FeCeRaPS$_7$ in C2/m, monoclinic, (1 1 1)-oriented surface, from the bulk band edges
functional: ML-r2SCAN+rVV10
VBM depth below vacuum: 5.62 eV

AlMo$_2$B$_3$O$_9$ in P-3, trigonal, (01-12)-oriented surface, from the bulk band edges
functional: ML-r2SCAN+U
VBM depth below vacuum: 6.49 eV